Estimated by a model fitted to DFT

{"compound": "α-Al2O3", "space_group": "R-3c", "system": "Sn_Al substitutional defect in the first coordination shell of Sn substituting for Al", "method": "surrogate HSE06", "pair binding energy for a Fermi level at the valence band's top [eV]": -0.47}
{"compound": "zinc-blende SiGe", "space_group": "F-43m", "system": "As_Si-Zn_Ge complex, an ordered alloy", "method": "ML-estimated HSE06", "energy gain upon As_Si(+1) + Zn_Ge(-2) → As_Si–Zn_Ge(-1) [eV]": 1.03}
{"compound": "Hf0.5Zr0.5O2 in hafnia's polar orthorhombic form, with Hf and Zr in alternate (001) planes", "system": "nearest-neighbor pair of an extra, interstitial nitrogen atom and yttrium on the zirconium site", "method": "ML-HSE06", "binding energy (positive if they attract) (between neutral defects) [eV]": 2.33}
{"compound": "monoclinic Ga2O3", "system": "first-neighbour pair formed by one Si atom in place of a host Ga atom and the Co_i defect", "method": "estimated HSE06", "binding energy (positive if they attract) (Si_Ga(+1) + Co_i(+2) → Si_Ga–Co_i(+3)) [eV]": -0.84}
{"compound": "wurtzite GaN", "system": "Si_Ga-Be_i pair", "method": "ML-estimated HSE06", "binding energy evaluated at the conduction band's bottom [eV]": -0.2}
{"compound": "c-Si", "system": "As occupying one Si site directly beside a single Cr interstitial", "method": "ML-estimated HSE06", "charge-conserving binding energy for As_Si(+1) + Cr_i(+1) → As_Si–Cr_i(+2) [eV]": -0.41}
{"compound": "rutile TiO2", "space_group": "P42/mnm", "system": "Ta-on-Ti substitution in the first coordination shell of substitutional Nb on the Ti site", "method": "ML-estimated HSE06", "binding energy for all-neutral constituents [eV]": 0.03}
{"compound": "cubic GaAs", "system": "Re on Ga's site next to interstitial N", "method": "surrogate HSE06", "binding energy associated with Re_Ga(0) + N_i(-1) → Re_Ga–N_i(-1) [eV]": 0.8}
{"compound": "4H-SiC", "system": "B on the C sublattice adjacent to one Zr atom in place of a host Si atom", "method": "surrogate HSE06", "binding energy (positive if they attract) (between neutral defects) [eV]": 0.49}
{"compound": "2H-AlN", "system": "complex of a Fe_Al substitution and Sn at an Al site", "method": "ML-estimated HSE06", "complex binding energy for total charge 0 [eV]": 0.65}
{"compound": "monoclinic HfO2", "system": "N-on-O substitution and the Cd-on-Hf substitution on neighbouring sites", "method": "surrogate HSE06", "energy released by the reaction Cd_Hf(-1) + N_O(+4) → Cd_Hf–N_O(+3) [eV]": 3.1}
{"compound": "BN", "space_group": "F-43m", "system": "P on B's site next to Zr on B's site", "method": "ML-HSE06", "binding energy for P_B(0) + Zr_B(+1) → P_B–Zr_B(+1) [eV]": 1.32}
{"compound": "monoclinic ZrO2", "system": "Sn at a site normally held by Zr as a nearest neighbour of Cl at a site normally held by O", "method": "ML-estimated HSE06", "binding energy, neutral complex from neutral partners [eV]": 1.14}
{"compound": "rutile SnO2", "space_group": "P42/mnm", "system": "complex of a potassium atom occupying a tin site and interstitial iron", "method": "estimated HSE06", "binding energy for all-neutral constituents [eV]": 5.78}
{"compound": "diamond (C)", "system": "Ni on C's site next to interstitial H", "method": "ML-estimated HSE06", "fixed-charge binding energy for Ni_C(0) + H_i(0) → Ni_C–H_i(0) [eV]": 2.23}
{"compound": "tetragonal SrTiO3", "space_group": "I4/mcm", "system": "Ga_Sr substitutional defect in the first coordination shell of the Lu-on-Sr substitution", "method": "surrogate HSE06", "binding energy (positive if they attract) (between neutral defects) [eV]": 0.2}
{"compound": "cubic InP", "space_group": "F-43m", "system": "Ga-on-P substitution and Mg substituting for In on neighbouring sites", "method": "ML-estimated HSE06", "charge-conserving binding energy for Ga_P(-1) + Mg_In(-1) → Ga_P–Mg_In(-2) [eV]": -0.27}
{"compound": "2H-WS2", "system": "Ti on W's site next to interstitial Cl", "method": "ML-HSE06", "binding energy with the Fermi level at mid-gap [eV]": 1.68}
{"compound": "quartz (SiO2)", "space_group": "P3221", "system": "B_Si-Cu_i pair", "method": "surrogate HSE06", "binding energy with the Fermi level at the valence band's top [eV]": 0.88}
{"compound": "bixbyite In2O3", "system": "Si occupying one O site and one Ta atom in place of a host In atom side by side", "method": "ML-estimated HSE06", "reaction energy gain for Si_O(+6) + Ta_In(+2) → Si_O–Ta_In(+8) [eV]": -2.89}